an ML model of the study of a defect (r²SCAN, against HSE06's band edges) gives a Sr dopant on an Ag site in YAg$_{2}$InO$_{4}$ (space group #164) (remark: further charges may be stable) a ΔH$_{f}$ of the defect at E$_{F}$ = E$_{VBM}$ + E$_{g}$/2 in its most favorable growth limit of 1.88 eV.
an ML model of the study of a defect (r²SCAN, against HSE06's band edges) predicts that a H interstitial in YCu$_{2}$ScTeSe$_{3}$ (space group #156) (remark: further charges may be stable) has a ΔH$_{f}$ of the defect at E$_{F}$ = E$_{VBM}$ + E$_{g}$/2 in its most favorable growth limit of 1.35 eV.
an ML model of the study of a defect (r²SCAN, against HSE06's band edges) predicts that a C dopant on an O site in ScTaO$_{4}$ (space group #65) (remark: further charges may be stable) has a ΔH$_{f}$ of the defect at E$_{F}$ = E$_{VBM}$ + E$_{g}$/2 in its most favorable growth limit of 2.90 eV.
ML-r²SCAN with HSE06 band edges predicts that a H interstitial in RbLiMoO$_{4}$ (space group #9) (under the most favorable growth conditions for the defect) (remark: further charges may be stable) has a formation energy (E$_{F}$ = E$_{g}$/2) of 1.01 eV.